Estimates from a network trained on simulations for known or invented materials (not calculations)

ML-r2SCAN run on barium titanate (P4mm), Ba and Ti on each other's sites, charge: 0 finished: defect formation energy E_form of a closely spaced antisite pair = 6.5 eV